Machine-learning estimates, not calculations

| Crystal | Space group | Case | Method | Remark | Result |
|---|---|---|---|---|---|
| monoclinic hafnia | P21/c, #14 | complex of Nb replacing Hf and Fe replacing Hf | surrogate HSE06 | - | association energy ((Fe_Hf–Nb_Hf)• formed from Fe_Hf× + Nb_Hf•, isolated defects minus complex) 0.09 eV |
| hafnon (hafnium silicate) | - | complex of a N interstitial defect and Fe replacing Hf | ML-estimated HSE06 | shallow levels aren't counted | (−3/−2) charge transition level above the VBM 4.95 eV |
| alpha-quartz silica | P3221, #154 | complex of a Li interstitial defect and Sc replacing Si | ML-estimated HSE06 | - | association energy ((Sc_Si–Li_i)′′ formed from Sc_Si′ + Li_i′, isolated defects minus complex) 0.01 eV |
| α-tin monoxide | P4/nmm, #129 | complex of Mg replacing Sn and Ge replacing Sn | surrogate HSE06 | - | association energy ((Ge_Sn–Mg_Sn)′′ formed from Ge_Sn× + Mg_Sn′′, isolated defects minus complex) -0.01 eV |
| wurtzite GaN | P63mc | O on N's site next to interstitial O | surrogate HSE06 | - | association energy (p-type limit, EF = Ev, isolated defects minus complex) 0.01 eV |
| corundum aluminum oxide | R-3c, #167 | Ge diffusing interstitially, q=+2 | ML-r2SCAN | - | migration barrier 2.52 eV |
| zinc oxide (ZnO) | - | complex of a F interstitial defect and Fe replacing Zn | estimated HSE06 | - | association energy ((Fe_Zn–F_i)× formed from Fe_Zn• + F_i′, isolated defects minus complex) 0.79 eV |
| cubic diamond (carbon) | - | complex of a H interstitial defect and a Cr interstitial defect | estimated HSE06 | - | association energy (neutral pair from neutral constituents, isolated defects minus complex) 3.53 eV |
| 4H-silicon carbide | - | complex of a H interstitial defect and Sc replacing Si | surrogate HSE06 | - | association energy (EF = Ev + Eg/2, isolated defects minus complex) 1.69 eV |
| cuprite copper(I) oxide | Pn-3m, #224 | Be diffusing interstitially, q=+2 | surrogate r2SCAN | - | migration barrier 0.58 eV |
| β-silicon nitride | P63/m, #176 | V_N-mediated Se_N diffusion, q=+2 | ML-predicted r2SCAN | - | migration barrier 5.08 eV |
| InGaZnO4 | P2/m | Ca on Ga's site next to interstitial H, an ordered alloy | ML-HSE06 | - | association energy ((Ca_Ga–H_i)• formed from Ca_Ga× + H_i•, isolated defects minus complex) 0.44 eV |
| hexagonal lanthana | P-3m1, #164 | complex of Y replacing La and Na replacing La | surrogate HSE06 | - | association energy ((Na_La–Y_La)′′ formed from Na_La′′ + Y_La×, isolated defects minus complex) 0.1 eV |
| cubic Sc2O3 | Ia-3 | Ca on Sc's site next to a vacancy of Sc | estimated HSE06 | - | association energy (n-type limit, EF = Ec, isolated defects minus complex) -0.64 eV |
| cadmium telluride (CdTe) | - | complex of Cl replacing Te and C replacing Te | ML-estimated HSE06 | shallow levels aren't counted | (−1/+1) charge transition level above the VBM 0.29 eV |
| tetragonal germania | - | complex of a Li interstitial defect and W replacing Ge | ML-predicted HSE06 | - | association energy ((W_Ge–Li_i)• formed from W_Ge× + Li_i•, isolated defects minus complex) 0.24 eV |
| 2H-tungsten diselenide | - | complex of S replacing Se and N replacing Se | ML-estimated HSE06 | shallow levels aren't counted | (−1/0) charge transition level above the VBM 0.3 eV |
| fluorite-type calcium fluoride | Fm-3m, #225 | V_F-mediated N_F diffusion, q=+1 | ML-HSE06 | - | migration barrier 1.35 eV |
| garnet YAG | Ia-3d, #230 | V_O-mediated Se_O diffusion, q=+2 | ML-HSE06 | - | migration barrier 2.18 eV |
| silicon (Si) | - | V_Si-mediated Cr_Si diffusion, q=+1 | ML-predicted HSE06 | - | migration barrier 1.42 eV |
| germanium (Ge) | - | Au diffusing interstitially, q=-1 | ML-r2SCAN | - | migration barrier 0.53 eV |
| AlN | P63mc | Mn migration by the interstitial mechanism, wurtzite, charge 0 | ML-r2SCAN | - | migration barrier 1.09 eV |
| rutile titanium dioxide | P42/mnm, #136 | complex of Sb replacing Ti and Mo replacing Ti | ML-estimated HSE06 | shallow levels aren't counted | (0/+1) charge transition level below the CBM 0.29 eV |
| c-boron nitride | - | complex of Si replacing B and Cl replacing N | estimated HSE06 | - | association energy ((Cl_N–Si_B)× formed from Cl_N× + Si_B×, isolated defects minus complex) 1.85 eV |